Within ML-r2SCAN+U, MgMnTi4O10 (space group Amm2) is found to have an electron effective mass of 2.74 m0.

Within ML-r2SCAN+U+rVV10, Fr3CsFe4Br16 (space group Pnma) is found to have an electron effective mass of 24.6 m0.

Mg2Cd3Te5 (space group C2) was studied in ML-r2SCAN+rVV10, where its electron effective mass equals 0.155 m0.

Within ML-r2SCAN+rVV10, Sb6As8Te21 (space group P31c) is found to have an electron effective mass of 0.272 m0.

Within ML-DFT (r2SCAN), YIn2(BO3)3 (space group P-3c1) is found to have an electron effective mass of 0.52 m0.

Within ML-r2SCAN+rVV10, Se13H9FO2 (space group P-1) is found to have an electron effective mass of 1.35 m0.

Within ML-r2SCAN+U, K2NiGeO4 (space group P2/m) is found to have an electron effective mass of 0.42 m0.

Within ML-r2SCAN+rVV10, KAsTeS (space group Cc) is found to have an electron effective mass of 0.44 m0.